Surrogate-model predictions

| Crystal | Functional | Remark | Work of separation [J/m²] |
|---|---|---|---|
| Ti(0001) bonded to Pt-terminated PtCoO₂(0001) | ML-r²SCAN+rVV10 | this method has passed no lab check, and failed one on pairs that react | 7.88 |
| YPd₃(111) (Pm-3m) on ScPd₃(111) (Pm-3m) | ML-r²SCAN+rVV10 | - | 3.75 |
| Mg₂GeO₄(111) (Fd-3m) on Ba₅Nb₄O₁₅(0001) (P-3m1) | ML-r²SCAN+rVV10 | - | 2.02 |
| YRh₂(111) (Fd-3m) on IrO₂(101) (P4₂/mnm) | ML-r²SCAN+rVV10 | - | 4.58 |
| SrCaGe(001) (Pnma) on RbSmS₂(0001) (R-3m) | ML-r²SCAN+rVV10 | - | 0.66 |
| CoSn₂(110) (I4/mcm) on SrO(100) (Fm-3m) | ML-r²SCAN+rVV10 | this method failed a lab check: work of separation | 0.73 |
| Y₂Si₂O₇(110) (C2/m) on MgS(100) (Fm-3m) | ML-r²SCAN+rVV10 | - | 0.8 |
| TiPtGe(110) (F-43m) on Cu₂SiS₃(010) (Cc) | ML-r²SCAN+rVV10 | - | 1.71 |
| HfB₂(0001) (P6/mmm) on MoSi₂(101) (I4/mmm) | ML-r²SCAN+rVV10 | - | 4.54 |
| Na(110) bonded to LiF(110) | ML-r²SCAN+rVV10 | this method failed a lab check: a work of adhesion's change between two substrates | 0.37 |
| MgBe₂N₂(0001) (P-3m1) on ZnO(11-20) (P6₃mc) | ML-r²SCAN+rVV10 | - | 1.72 |
| FeNi(001) (P4/mmm) on BN(110) (F-43m) | ML-r²SCAN+rVV10 | this method failed a lab check: work of separation | 3.32 |
| Hf₃AlN(010) (Cmcm) on As₂O₅(101) (P2₁2₁2₁) | ML-r²SCAN+rVV10 | this method failed a lab check: work of separation | 6.48 |
| YSi₂(10-11) (P6/mmm) on CoAl(110) (Pm-3m) | ML-r²SCAN+rVV10 | - | 2.86 |
| ZnSe(111)A (F-43m) on PbTe(111) (Fm-3m) | ML-r²SCAN+rVV10 | - | 0.41 |
| TiRu(100) (Pm-3m) on Sc₂Se₃(001) (Fddd) | ML-r²SCAN+rVV10 | this method failed a lab check: work of separation | 1.83 |
| Fm-3m Ir(110) on I4/mmm Y2BiO2(103) | ML-r²SCAN+rVV10 | - | 2.67 |
| Fm-3m HfC(100) on P-6m2 NbN(10-12) | ML-r²SCAN+rVV10 | - | 2.78 |
| Bi₂Ru₂O₇(111) (Fd-3m) on Sb₂TeSe₂(0001) (R3m) | ML-r²SCAN+rVV10 | this method failed a lab check: work of separation | 0.5 |
| LaNi₂(111) (Fd-3m) on Ta₂C(10-10) (P-3m1) | ML-r²SCAN+rVV10 | - | 4.25 |
| Ga(010) on ThO2(111) (fluorite structure) | ML-r²SCAN+rVV10 | this method failed a lab check: a work of adhesion's change between two substrates | 0.76 |
| LaPd₃(100) (Pm-3m) on TaS₂(0001) (P6₃/mmc) | ML-r²SCAN+rVV10 | - | 2.09 |
| Re(0001) bonded to LiYF₄(101) | ML-r²SCAN+rVV10 | this method failed a lab check: a work of adhesion's change between two substrates | 0.49 |
| UO₃(110) (Pm-3m) on AgAlO₂(10-10) (P6₃/mmc) | ML-r²SCAN+rVV10 | - | 0.6 |